Within ML-r2SCAN+rVV10 with HSE06 band edges, the tetragonal Li$_2$CN$_2$(101)/α-GaGeTe(0001) heterojunction is found to have a valence band offset of Li$_2$CN$_2$ with respect to GaGeTe of -0.6 eV.
Sr$_9$Ca$_3$Se$_4$S$_8$ (space group P$\bar{4}$2$_1$m) was studied in ML-r2SCAN+rVV10, where its hole effective mass m$_p$* equals 1.1 mₑ.
Within ML-DFT (r2SCAN), a neutral N monovacancy in YAl$_3$N$_4$ (space group Pm$\bar{3}$) (N-rich) is found to have an energy of formation of 3.6 eV.
Within an ML model of the study of adsorption in HSE06 (starting from r2SCAN's structures), the (0001) surface of Sc$_2$Ti$_3$Hg$_2$C$_4$ (space group P6$_3$/mmc) is found to have an energy of oxygen adsorption with the Heyd–Scuseria–Ernzerhof (HSE06) functional of 1.8 eV.
Within ML-DFT (r2SCAN), ReSi/ZnO(000$\bar{1}$) is found to have an interfacial energy of -1.0 J m-2.
Within ML-r2SCAN+rVV10, amorphous SiO$_2$-B$_2$O$_3$-K$_2$O-TiO$_2$ (molar ratio 83.4:9.1:5.1:2.3) (remark: a learned potential made the glass) is found to have an energy of formation ΔE$_f$ of -2.9 eV/atom.
Within ML-DFT (r2SCAN), Ge$_3$BAs$_4$N (space group Pc) (temperature: 300) is found to have a r2SCAN-BTE orientationally averaged lattice thermal conductivity at room temperature in the isotopically pure limit of 21 W/m-K.
A neutral Cu monovacancy in RbCuSe (space group Pnma) (Cu-rich) was studied in ML-DFT (r2SCAN), where its energy of formation equals 0.8 eV.